Estimates, from a fitted model

Columns: ML-estimated direct gap [eV]; ML-estimated melting point [K]; ML-estimated band-gap energy [eV]; ML-estimated thermal conductivity [W/(cm K)]
palladium gallium sulfide PdGa₂S₄ | 2.22, 1300, 1.8, 0.053
Ta₀.₅Hf₀.₅N₀.₂O₁.₈ | 3.46, 2200, 3.0, 0.027
molybdenum rhenium selenide Mo₀.₉₉Re₀.₀₁Se₂ | 1.45, 1500, 1.4, 0.29
magnesium zinc tin selenide MgZnSnSe₄ | 2.25, 1200, 2.0, 0.018
GeSe₀.₂₈S₀.₇₂ | 1.46, 870, 1.4, 0.014
magnesium iron oxide Mg₀.₈₁Fe₀.₁₉O | 3.50, 2200, 3.4, 0.09
Li2SmF5 (Pnma) | 10.60, 1000, 10.0, 0.023
silver selenide AgSe₃ | 1.20, 630, 1.3, 0.0049